Machine-learning estimates

With ML-r²SCAN, we obtain for the As_Cu + Cu_As antisite pair in As₂Cu₂IrN (space group P-3m1, No. 164) (charge: 0) an energy to exchange two nearby atoms of 1.9 eV. Calculations on Sb and Sc on each other's sites in Cd2ScSbO6 (space group P21/c) (charge: 0) with ML-r2SCAN+U yield an energy to exchange two nearby atoms of 1.0 eV. With ML-r²SCAN, we obtain for the As_Pd + Pd_As antisite pair in As₃BaPd₅ (space group Cmcm, No. 63) (charge: 0) an energy to exchange two nearby atoms of 1.9 eV. Calculations on Mn and Zn on each other's sites in Mn3Zn (space group Pm-3n) (charge: 0) with ML-r²SCAN yield an energy to exchange two nearby atoms of 0.5 eV. With ML-r²SCAN, we obtain for Te and Ti on each other's sites in Ti3Te (space group I-4) (charge: 0) an energy to exchange two nearby atoms of 2.4 eV. With ML-r²SCAN, we obtain for the S_Sm + Sm_S antisite pair in S₂Sm (space group Immm, No. 71) (charge: 0) an energy to exchange two nearby atoms of 5.5 eV. With ML-r²SCAN, we obtain for the Hf_Ti + Ti_Hf antisite pair in HfSb₅Ti₅ (space group C2/m, No. 12) (charge: 0) an energy to exchange two nearby atoms of 0.2 eV. Calculations on the Mo_Nb + Nb_Mo antisite pair in Mo₃Nb (space group Fm-3m, No. 225) (charge: 0) with ML-r²SCAN yield an energy to exchange two nearby atoms of 0.1 eV. With ML-r2SCAN+rVV10, we obtain for P and Ge on each other's sites in CdGe2Sb2P4Se12 (space group P-1) (charge: 0) an energy to exchange two nearby atoms of 1.0 eV. Calculations on the Ge_Ir + Ir_Ge antisite pair in Ge₂IrY (space group Immm, No. 71) (charge: 0) with ML-r²SCAN yield an energy to exchange two nearby atoms of 2.1 eV. With ML-r²SCAN, we obtain for the Cu_Pt + Pt_Cu antisite pair in CuPt (space group Pm-3m, No. 221) (charge: 0) an energy to exchange two nearby atoms of 0.5 eV. Calculations on Po and Se on each other's sites in PoSe2 (space group C2/c) (charge: 0) with ML-r²SCAN yield an energy to exchange two nearby atoms of 1.0 eV. With ML-r²SCAN, we obtain for the Si_Ge + Ge_Si antisite pair in GeSi₃ (space group P-6m2, No. 187) (charge: 0) an energy to exchange two nearby atoms of -0.1 eV. Calculations on the Cr_W + W_Cr antisite pair in CrPt₁₄W (space group P4/mmm, No. 123) (charge: 0) with ML-r²SCAN yield an energy to exchange two nearby atoms of -0.3 eV. Calculations on the F_O + O_F antisite pair in FOSc (space group P4/nmm, No. 129) (charge: 0) with ML-r²SCAN yield an energy to exchange two nearby atoms of 0.2 eV. Calculations on the In_Ir + Ir_In antisite pair in In₄IrMg (space group Pmma, No. 51) (charge: 0) with ML-r²SCAN yield an energy to exchange two nearby atoms of 2.2 eV.